To the reader: each result here is what a machine-learned model estimates the named functional would give, not a calculation or measurement. Some random noise has been added.

For an extra Au atom between lattice sites sitting between the Eu film and the SiGe(001) surface (remark: an idealized interface), the best-site segregation energy expected from surrogate r2SCAN is about -4.4 eV.
At the surrogate r2SCAN level, the interfacial segregation energy for Te on the Si sublattice at the interface between Hf2Au (relaxed from COD 1510176) and SiGe(110) (remark: an idealized interface) is -2.8 eV.
Our surrogate r2SCAN+rVV10 estimate of the impurity-modified work of separation for the Cr(110)/Zr-terminated Zr2SnC(0001) (211 MAX type) boundary decorated with an amount of S equivalent to 1/2 ML (remark: this method has passed no lab check, and failed one on pairs that react) is 2.68 J/m2.
Evaluating the association energy (positive means attraction) for neutral defects for As on O's site next to interstitial Sc in MgO (Fm-3m) with surrogate HSE06 gives 7.1 eV.
System: a single Ni interstitial at an interface site in the Sr (fcc)/Ge(001) stack (remark: an idealized interface); functional: surrogate r2SCAN; interfacial segregation energy: -1.1 eV.
What does surrogate HSE06 give for the complex binding energy for neutral defects (energy cost of separating the pair) of the O–Cu complex (O$_{\mathrm{Si}}$–Cu$_{\mathrm{i}}$) in Si? about 1.7 eV.
Entry for TiN(001)/B-terminated Ta2B(001) (CuAl2 type) with S at a dose of 6.7e14 cm^-2 between film and substrate (remark: this method has passed no lab check, and failed one on pairs that react): surrogate r2SCAN+rVV10 relaxed adhesion energy (work per area to split the interface, minimized over which surface keeps the impurity) = about 1.0 J/m2.
